| Compound | Space group | System | Functional | Remark | Result |
|---|---|---|---|---|---|
| amorphous Ge2As40Se58 | - | - | an ML model of a learned potential | - | density 4.22 g/cm³ |
| Ti2PSe2 | P-3m1 | phosphorus vacancy hopping, path: the easiest | ML-r²SCAN+rVV10 on a learned potential's paths | - | migration barrier 1.86 eV |
| BeZr/HfO2 gate stack | - | - | ML-DFT-r2SCAN | a learned potential made the glass; this method failed a lab check | effective work function 3.50 eV |
| Sc6MoH10C8O13 | C2 | vacancy on the oxygen sublattice, in the growth that favours it most | ML-r²SCAN with HSE06 band edges | further charges may be stable | formation energy with Fermi level in mid gap 2.48 eV |